Surrogate-model predictions

| Crystal | Theory | Remark | Work of separation [J/m²] |
|---|---|---|---|
| cesium lead fluoride (100) on Ta3I7(001) | ML-predicted r²SCAN+rVV10 | - | 0.23 |
| titanium disilicide (001) [Cmcm] on lead sulfide (110) | ML-predicted r²SCAN+rVV10 | this method failed a lab check: work of separation | 0.93 |
| HgIn(01-12) on trigonal lanthanum oxide (01-11) | ML-predicted r²SCAN+rVV10 | this method failed a lab check: work of separation | 0.7 |
| Pm-3m ScAl3(110) on Pm-3m CoGa(111) | ML-predicted r²SCAN+rVV10 | - | 3.87 |
| hafnium(10-11) on HgIn(11-20) | ML-predicted r²SCAN+rVV10 | - | 2.55 |
| C2/m TaTe2(20-1) on R-3m AgScO2(0001) | ML-predicted r²SCAN+rVV10 | this method failed a lab check: work of separation | 1.08 |
| strontium(001) on a rutile-type germanium dioxide (101) substrate | ML-predicted r²SCAN+rVV10 | this method failed a lab check: a work of adhesion's change between two substrates | 3.25 |
| HfIr3(111) on MgCu2(111) | ML-predicted r²SCAN+rVV10 | - | 4.11 |
| praseodymium hexaboride (111) on SrSn(010) | ML-predicted r²SCAN+rVV10 | - | 0.92 |
| Mg(0001) on Zr-ended CaZrO3(010) (orthorhombic perovskite structure) | ML-predicted r²SCAN+rVV10 | this method failed a lab check: a work of adhesion's change between two substrates | 0.97 |
| tungsten carbide (10-10) on MgAl2C2(0001) | ML-predicted r²SCAN+rVV10 | this method failed a lab check: work of separation | 2.16 |
| NbAu2(11-20) on tantalum hemicarbide (10-10) | ML-predicted r²SCAN+rVV10 | - | 4.85 |
| rhodium silicide (110) on LaMg(110) | ML-predicted r²SCAN+rVV10 | - | 2.8 |
| MgCu2(111) on YCo5(0001) | ML-predicted r²SCAN+rVV10 | - | 3.93 |
| Fm-3m InTe(100) on P63/mmc Ti(10-10) | ML-predicted r²SCAN+rVV10 | - | 2.38 |
| barium germanate (001) on calcium dialuminate (100) | ML-predicted r²SCAN+rVV10 | - | 1 |
| titanium(0001) on a B-ended hafnium diboride (0001) substrate | ML-predicted r²SCAN+rVV10 | this method has passed no lab check, and failed one on pairs that react | 6.85 |
| VRh3(100) on V6Si5(010) | ML-predicted r²SCAN+rVV10 | - | 4.92 |
| SrMg(111) on Ta5Ge3(110) | ML-predicted r²SCAN+rVV10 | - | 2.25 |
| strontium oxide (100) on CaPtO3(110) | ML-predicted r²SCAN+rVV10 | - | 1.13 |
| P-3m1 SrMg2Bi2(0001) on R-3m RbLuSe2(0001) | ML-predicted r²SCAN+rVV10 | - | 0.22 |
| barium stannate (110) on MgTe2O5(001) | ML-predicted r²SCAN+rVV10 | - | 0.58 |
| rubidium hexachlorostannate (100) on tetragonal hafnium oxide (001) | ML-predicted r²SCAN+rVV10 | - | 0.26 |
| NbGa3(101) on Pt5Se4(001) | ML-predicted r²SCAN+rVV10 | - | 1.85 |
| Ir4Si5(001) on tin(100) | ML-predicted r²SCAN+rVV10 | - | 1.96 |
| TiIr3(100) on titanium(10-10) | ML-predicted r²SCAN+rVV10 | - | 6.26 |
| lanthanum scandate (100) on zinc tin phosphide (110) | ML-predicted r²SCAN+rVV10 | - | 1.3 |
| TbMg(100) on TaIr3(100) | ML-predicted r²SCAN+rVV10 | - | 4.86 |
| indium(101) on Ba2Bi2O5(100) | ML-predicted r²SCAN+rVV10 | this method failed a lab check: work of separation | 0.66 |
| hafnium monosilicide (110) on LuIr2(100) | ML-predicted r²SCAN+rVV10 | - | 3.97 |
| ZrPtGe(100) on molybdenum trioxide (100) | ML-predicted r²SCAN+rVV10 | this method failed a lab check: work of separation | 3.75 |
| gallium antimonide (110) on Sr2SnS4(100) | ML-predicted r²SCAN+rVV10 | - | 0.47 |